Surrogate-model predictions

When tetragonal BaHfN2(001)/rhombohedral KYS2(10-14) is calculated with ML-r2SCAN+rVV10, the work of separation is 1.13 J/m².
We ran ML-r2SCAN+rVV10 on monoclinic ditellurium pentoxide (001)/rhombohedral ZnPtF6(01-12) and found that its work of separation is 1.02 J/m².
When monoclinic CuAl(001)/orthorhombic lanthanum lutetium oxide (001) is calculated with ML-r2SCAN+rVV10 (remark: this method failed a lab check: work of separation), the work of separation is 1.83 J/m².
When P-6m2 LiPd(10-10) on Fm-3m CsF(100) is calculated with ML-r2SCAN+rVV10 (remark: this method failed a lab check: work of separation), the work of separation is 0.71 J/m².
When tetragonal Nb3Si(110)/hexagonal titanium(0001) is calculated with ML-r2SCAN+rVV10, the work of separation is 4.42 J/m².
We ran ML-r2SCAN+rVV10 on P6/mmm YCo5(0001) on Fm-3m Al(100) and found that its work of separation is 4.25 J/m².
When hexagonal beryllium(0001)/tetragonal cadmium silicon arsenide (101) is calculated with ML-r2SCAN+rVV10 (remark: this method failed a lab check: work of separation), the work of separation is 0.73 J/m².
When monoclinic Co2Al9(101)/rhombohedral chromium tribromide (0001) is calculated with ML-r2SCAN+rVV10 (remark: this method failed a lab check: work of separation), the work of separation is 0.44 J/m².
We ran ML-r2SCAN+rVV10 on orthorhombic AlInN2(100) [wurtzite (11-20)]/rhombohedral indium monoselenide (0001) and found that its work of separation is 0.39 J/m².
When tantalum carbide (001) (rock salt structure) covered by titanium nitride (001) is calculated with ML-r2SCAN+rVV10 (remark: this method has passed no lab check, and failed one on pairs that react), the work of separation is 1.3 J/m².
When I41/amd TbPO4(100) on I41/amd ZrSiO4(100) is calculated with ML-r2SCAN+rVV10, the work of separation is 2.1 J/m².
When rhombohedral NaScO2(0001)/cubic SiGe(110) is calculated with ML-r2SCAN+rVV10, the work of separation is 0.55 J/m².
When cubic BaMoO3(110)/rhombohedral CaSnF6(01-12) is calculated with ML-r2SCAN+rVV10 (remark: this method failed a lab check: work of separation), the work of separation is 1.35 J/m².
When indium monoselenide (0001) [P-6m2]/orthorhombic LaOS(110) is calculated with ML-r2SCAN+rVV10, the work of separation is 0.38 J/m².
We ran ML-r2SCAN+rVV10 on cubic zinc sulfide (110)/cubic potassium fluoride (100) and found that its work of separation is 0.26 J/m².
We ran ML-r2SCAN+rVV10 on cubic titanium carbide (100)/cubic lithium selenide (110) (remark: this method failed a lab check: work of separation) and found that its work of separation is 0.64 J/m².
We ran ML-r2SCAN+rVV10 on cubic thorium monoselenide (100)/cubic lanthanum monoselenide (100) and found that its work of separation is 1.46 J/m².
We ran ML-r2SCAN+rVV10 on Fm-3m Yb(110) on Pnma IrSi(011) and found that its work of separation is 2.89 J/m².
We ran ML-r2SCAN+rVV10 on monoclinic cobalt monogermanide (001)/orthorhombic AlGaN2(010) [wurtzite (10-10)] (remark: this method failed a lab check: work of separation) and found that its work of separation is 2.21 J/m².
When P-3m1 Ta2C(0001) on Fd-3m YPt2(110) is calculated with ML-r2SCAN+rVV10, the work of separation is 4.45 J/m².
We ran ML-r2SCAN+rVV10 on hexagonal neodymium(0001)/hexagonal tungsten disulfide (0001) (remark: this method failed a lab check: work of separation) and found that its work of separation is 1.12 J/m².
We ran ML-r2SCAN+rVV10 on orthorhombic tin monosulfide (100)/titanium dioxide (101) [P4_2/mnm] and found that its work of separation is 0.36 J/m².
When P63/mmc Hf(10-11) on Fm-3m Li2O(111) is calculated with ML-r2SCAN+rVV10 (remark: this method failed a lab check: work of separation), the work of separation is 1.24 J/m².
When hafnium oxide (210) [Pca2_1]/orthorhombic ScAlN2(100) [wurtzite (11-20)] is calculated with ML-r2SCAN+rVV10, the work of separation is 2.1 J/m².